Estimates for ideal, clean interfaces

Pd2Ge (10-10)/Ti9Se2 (010) stack by ML-predicted r2SCAN+rVV10 => separation work 3.06 J m⁻²